In₂NaK₄CsNHS₅ [P1, no. 1]
functional: ML-r2SCAN+rVV10
E(VB) − E(VB−1): 0.010 eV

C₂₀H₄₀Hf₄P₂ [P-1, no. 2]
functional: ML-r2SCAN+rVV10
E(VB) − E(VB−1): 0.113 eV

BaAlON [Pca2₁, no. 29]
functional: ML-r2SCAN+rVV10
E(VB) − E(VB−1): 0.010 eV

Pb₅ThSr₂Cs₂S₁₀ [P2₁/c, no. 14]
functional: ML-r2SCAN+rVV10
E(VB) − E(VB−1): 0.090 eV

NaZn2GaS4 [R3c]
functional: ML-DFT (r2SCAN)
E(VB) − E(VB−1): 0.019 eV

Mg2Zn4H3N3 [P-1]
functional: ML-DFT (r2SCAN)
E(VB) − E(VB−1): 0.051 eV

Mg₂Be₃Zn₃Si₁₀Hg₂P₂₀ [P4₂/m, no. 84]
functional: ML-DFT (r2SCAN)
E(VB) − E(VB−1): 0.002 eV

C₁₅H₈BrNO₂ [P-1, no. 2]
functional: ML-r2SCAN+rVV10
E(VB) − E(VB−1): 0.069 eV

Ca₂CeF₈ [I-42m, no. 121]
functional: ML-DFT (r2SCAN)
E(VB) − E(VB−1): 0.020 eV

NH₄SrBr₃ [P1, no. 1]
functional: ML-r2SCAN+rVV10
E(VB) − E(VB−1): 0.027 eV

WInN₃ [C2/c, no. 15]
functional: ML-DFT (r2SCAN)
E(VB) − E(VB−1): 0.078 eV

Ga₂TlRbBr₈ [R-3, no. 148]
functional: ML-r2SCAN+rVV10
E(VB) − E(VB−1): 0.027 eV